These calculated values have been blurred a little, so none is exact

zinc-blende ZnSe (F-43m), complex of a vacancy left by a missing Se atom and an empty Se lattice site at nearest-neighbour separation; approximate HSE06; neutral-state association energy 0.22 eV
wurtzite GaN, C occupying one Ga site as a nearest neighbour of Li at a site normally held by Ga; approximate HSE06; binding energy (positive if they attract) (between neutral defects) 4.14 eV
monoclinic HfO2 (P21/c), S on O's site next to W on Hf's site; approximate HSE06 (remark: S_O–W_Hf(+6) may not be converged; the host may rearrange around S_O–W_Hf(+6); a level of S_O–W_Hf may be missing); defect-pair binding energy for S_O(+4) + W_Hf(+2) → S_O–W_Hf(+6) -1.44 eV
zinc-blende InP, Sn on In's site next to a vacancy of P; approximate HSE06; energy gain upon Sn_In(+1) + v_P(+1) → Sn_In–v_P(+2) 0.36 eV
4H-SiC, vacancy left by a missing Si atom in the first coordination shell of substitutional F on the C site; approximate HSE06 (remark: v_Si(-4) may not be converged; v_Si can rearrange into a lower defect); binding energy for E_F pinned at the conduction band's bottom 4.42 eV
cubic Sc2O3 (Ia-3), V_O vacancy beside a F atom occupying an O site; approximate HSE06; binding energy (positive if they attract) (F_O(-1) + v_O(-1) + e⁻ → F_O–v_O(-3)) 0.12 eV
zinc-blende GaAs (F-43m), Be on Ga's site next to Se on As's site; approximate HSE06; binding energy for all-neutral constituents 2.02 eV
2H-WSe2 (P63/mmc), complex of a single Se vacancy and H at an interstitial site at nearest-neighbour separation; approximate HSE06; neutral binding energy 1.71 eV
wurtzite AlN, Zr on the Al site beside substitutional Hf on the Al sublattice; approximate HSE06; neutral-state association energy 1.21 eV
HfZrO4 (Pc), La on Hf's site next to N on O's site, an ordered alloy; approximate HSE06; energy gain upon La_Hf(-1) + N_O(+1) → La_Hf–N_O(0) 0.67 eV
bixbyite In2O3 (Ia-3), Si_In-F_i complex; approximate HSE06 (remark: Si_In–F_i(0) is lower with its parts further apart; Si_In–F_i can rearrange into a lower defect; F_i can rearrange into a lower defect); E_B (neutral) 2.55 eV
corundum (Al2O3), Ca on Al's site next to Mg on Al's site; approximate HSE06; binding energy (attraction positive) for Ca_Al(0) + Mg_Al(-1) → Ca_Al–Mg_Al(-1) 0.1 eV
β-Ga2O3, Al on the Ga site paired with Be at a Ga site; approximate HSE06; neutral binding energy -0.07 eV
diamond-cubic Ge (Fd-3m), S_Ge-S_Ge complex; approximate HSE06; binding energy with pair and constituents neutral 1.45 eV
zinc-blende SiGe, P on Si's site next to P on Si's site, an ordered alloy; approximate HSE06 (remark: P_Si–P_Si can rearrange into a lower defect; P_Si(+1) can rearrange into a lower defect); complex binding energy, P_Si(+1) + P_Si(+1) + e⁻ → P_Si–P_Si(+1) 0.14 eV
diamond, nearest-neighbour configuration of one Sn atom in place of a host C atom and As occupying one C site; approximate HSE06 (remark: As_C–Sn_C(0) may not be converged); binding energy in the neutral charge state -2.27 eV
crystalline InGaZnO4, with Ga and Zn ordered in rows, complex of Li on the Zn sublattice and the In monovacancy at nearest-neighbour separation; approximate HSE06 (remark: the host may rearrange around Li_Zn–v_In(-1); Li_Zn–v_In can rearrange into a lower defect); binding energy (positive if they attract) (Fermi level at mid-gap) 0.28 eV
fluorite CaF2, nearest-neighbour pair of the O_F substitutional defect and Y on the Ca sublattice; approximate HSE06; binding energy (positive if they attract) (O_F(0) + Y_Ca(+1) → O_F–Y_Ca(+1)) -0.24 eV
Si-I, B_Si-P_Si complex; approximate HSE06; Fermi-level-dependent binding energy at the conduction band's bottom 0.21 eV
alpha-quartz SiO2, nearest-neighbor pair of germanium on the silicon site and carbon substituting for silicon; approximate HSE06; reaction energy gain for C_Si(+1) + Ge_Si(0) → C_Si–Ge_Si(+1) 0.25 eV
CuAu-type InGaAs2, nearest-neighbour pair of the Sn-on-In substitution and substitutional C on the As site, an ordered alloy; approximate HSE06; binding energy of the complex formed via C_As(-1) + Sn_In(+1) → C_As–Sn_In(0) 0.08 eV
zincite (ZnO), one N atom in place of a host O atom and Na occupying one Zn site side by side; approximate HSE06 (remark: the host may rearrange around N_O(+3); a level of Na_Zn may be missing); association energy for N_O(+3) + Na_Zn(-1) → N_O–Na_Zn(+2) 1.59 eV
bulk 2H-MoS2, complex of an empty S lattice site and a single Ta atom replacing Mo at nearest-neighbour separation; approximate HSE06; binding energy with the Fermi level at the valence band's top -0.36 eV
bixbyite Y2O3, vacant Y site as a nearest neighbour of the Zr_Y substitutional defect; approximate HSE06 (remark: the host may rearrange around Zr_Y–v_Y(+1)); association energy for Zr_Y(+1) + v_Y(0) → Zr_Y–v_Y(+1) 0.42 eV
zircon, ZrSiO4, N occupying one O site as a nearest neighbour of La substituting for Zr; approximate HSE06 (remark: La_Zr–N_O(+4) may not be converged; the host may rearrange around La_Zr–N_O(+4); N_O(+5) can rearrange into a lower defect; N_O(+5) may not be converged; the host may rearrange around N_O(+5)); stabilization energy of the pair in La_Zr(-1) + N_O(+5) → La_Zr–N_O(+4) 1.4 eV
hafnon (HfSiO4), nearest-neighbor pair of a Ti atom occupying a Hf site and Al on the Si site; approximate HSE06; defect-pair binding energy for Al_Si(-1) + Ti_Hf(0) → Al_Si–Ti_Hf(-1) 0.23 eV
rhombohedral perovskite LaAlO3, V_O defect paired with a single Al vacancy at nearest-neighbour distance; approximate HSE06; binding energy (positive if they attract) (v_Al(-3) + v_O(0) → v_Al–v_O(-3)) 0.37 eV
baddeleyite (ZrO2), Sc on the Zr sublattice and Sc on the Zr sublattice side by side; approximate HSE06; binding energy (positive if they attract) (Sc_Zr(-1) + Sc_Zr(-1) → Sc_Zr–Sc_Zr(-2)) -0.08 eV